Output of a DFT surrogate for known or invented materials.

ML-DFT-r2SCAN run on Sc3NiPt2 (P-3m1) finished: Drude plasma energy ħΩ_p = 5.72 eV
ML-DFT-r2SCAN run on PdGe on 4H-SiC(0001) finished: interfacial energy σ = 1.59 J m-2
ML-r2SCAN+rVV10 with HSE06 band edges run on 1L GaS contacted by Ag(111) (remark: this method failed a lab check) finished: n-type Schottky barrier height = 0.46 eV
ML-r2SCAN with HSE06 band edges run on InP(110) contacted by ZrGa2 (remark: this method failed a lab check) finished: n-type Schottky barrier height = 0.24 eV
ML-r2SCAN with HSE06's shift run on B0.73Al0.17Mg0.1O1.45 glass (remark: a learned potential made the glass; this method failed a lab check) finished: estimated Tauc-plot optical bandgap = 7.32 eV
ML-DFT-r2SCAN run on Hf2ZrN (Immm, #71), Hf_Zr + Zr_Hf antisite pair, charge: 0 finished: antisite pair formation energy (nearby sites) = 0.36 eV
ML-DFT-r2SCAN run on ordered MgGe0.5Si0.5N2 (Pmn2_1, #31) finished: isotopically pure average lattice thermal conductivity at 300 K (r2SCAN, BTE) = 69 W/(m K)
ML-r2SCAN+rVV10 run on Nb0.72Ta0.17Ti0.11O2.45 glass (remark: a learned potential made the glass) finished: formation energy per atom (E_form) = -2.92 eV/atom